Estimates, from a fitted model

Table. ML-estimated elastic constant C44 [GPa].
K1 La1 Mg2 Te4, 13.1
Al3 Gd3 Ge2 Li1, 55
Ni0.87Mn0.13, 128
K3AlIn2As3P, 15.5
Ni4Ta, 122
CaZrTiS2O11, 46.1
Nb2 Zr1, 18.3
Ba1 N1 Na1 O4, 15.3
Mg0.98Ti0.02O2H2, 22.2
Ce1 Ti2 W2, 32.9
La3Cr2, 11.5
O4 Si1 Ti2, 76
Sr0.24Fe0.76O, 44.3
ordered K₁.₅Rb₀.₅CrS₄, 7.3
Co1 Fe2 Se4, 42.4
ScC₀.₈₁₉Si₀.₀₉₁, 66